Predictions of a model fitted to DFT for materials that may not exist (not calculations):

Calculations on amorphous Ga10Ag7Te25Se58 with ML-r2SCAN with HSE06's shift (remark: a learned potential made the glass; this method failed a lab check) yield an estimated Tauc gap of 0.83 eV. With ML-r2SCAN with HSE06's shift, we obtain for amorphous Ge22Sb30Se48 (remark: a learned potential made the glass; this method failed a lab check) an estimated Tauc gap of 0.81 eV. Calculations on amorphous 80TiO2·17.4GeO2·2.6Al2O3 with ML-r2SCAN with HSE06's shift (remark: a learned potential made the glass; this method failed a lab check) yield an estimated Tauc gap of 4.11 eV. Calculations on amorphous In22Si12Te38S28 with ML-r2SCAN with HSE06's shift (remark: a learned potential made the glass; this method failed a lab check) yield an estimated Tauc gap of 1.05 eV. Calculations on amorphous Bi49Nb38Ir13 oxide with ML-r2SCAN with HSE06's shift (remark: a learned potential made the glass; this method failed a lab check) yield an estimated Tauc gap of 3.55 eV. With ML-r2SCAN with HSE06's shift, we obtain for amorphous 41.7Ta2O5·32.2Bi2O3·26.1TiO2 (remark: a learned potential made the glass; this method failed a lab check) an estimated Tauc gap of 4.02 eV. Calculations on amorphous Hf11Sn8Te59S22 with ML-r2SCAN with HSE06's shift (remark: a learned potential made the glass; this method failed a lab check) yield an estimated Tauc gap of 0.66 eV. Calculations on amorphous 59ZrO2·23SiO2·18HfO2 with ML-r2SCAN with HSE06's shift (remark: a learned potential made the glass; this method failed a lab check) yield an estimated Tauc gap of 5.32 eV. With ML-r2SCAN with HSE06's shift, we obtain for amorphous Zr48Ga34Y18 oxide (remark: a learned potential made the glass; this method failed a lab check) an estimated Tauc gap of 5.14 eV. Calculations on amorphous Si0.68Al0.32O1.079N0.508 with ML-r2SCAN with HSE06's shift (remark: a learned potential made the glass; this method failed a lab check) yield an estimated Tauc gap of 5.53 eV. Calculations on amorphous Al93Ir7 oxynitride with 35% N with ML-r2SCAN with HSE06's shift (remark: a learned potential made the glass; this method failed a lab check) yield an estimated Tauc gap of 4.17 eV. With ML-r2SCAN with HSE06's shift, we obtain for amorphous 90.7SiO2·9.3Y2O3 (remark: a learned potential made the glass; this method failed a lab check) an estimated Tauc gap of 6.68 eV. Calculations on amorphous Sn70Zn15W15 oxide with ML-r2SCAN with HSE06's shift (remark: a learned potential made the glass; this method failed a lab check) yield an estimated Tauc gap of 3.07 eV. With ML-r2SCAN with HSE06's shift, we obtain for amorphous As13Sb58Se4S25 (remark: a learned potential made the glass; this method failed a lab check) an estimated Tauc gap of 0.43 eV. Calculations on amorphous 68.2HfO2·17.6Ga2O3·14.1MgO with ML-r2SCAN with HSE06's shift (remark: a learned potential made the glass; this method failed a lab check) yield an estimated Tauc gap of 5.18 eV. Calculations on amorphous Al0.47Ca0.23Mg0.21Si0.09O1.048N0.185 with ML-r2SCAN with HSE06's shift (remark: a learned potential made the glass; this method failed a lab check) yield an estimated Tauc gap of 4.64 eV.